NaCu₂AsS₄ in #121, (102) face
functional: ML-r2SCAN+rVV10
ionization potential: 5.15 eV

Ca₃HgO₄ in #65
functional: ML-DD-r2SCANH with spin-orbit coupling
predicted bandgap: 3.29 eV

melt-quenched amorphous Te₀.₆₈Nb₀.₂₁La₀.₁₁O₂.₀₅
functional: ML-r2SCAN with HSE06's shift
remark: a learned potential made the glass; this method failed a lab check
predicted Eg (Tauc): 3.66 eV

YAl₃N₄ in #38
functional: ML-r2SCAN
optical dielectric constant: 5.04

Ta₃Au–Si (001) interface, with B segregation
functional: ML-r2SCAN
interfacial energy σ: 0.72 J m-2

ordered CsGa₀.₅Al₀.₅Te₂ in #5
functional: ML-HSEsol
predicted bandgap: 2.46 eV

MnTe (10-10) (P6₃/mmc)/GaSe (0001) (P6₃/mmc)
functional: ML-r2SCAN+rVV10 with HSE06 band edges
valence-band edge of the film above that of the substrate: -0.07 eV

CuAl2 on AlSb(001)
functional: ML-r2SCAN with HSE06 band edges
remark: this method failed a lab check
barrier height ΦBn: 0.90 eV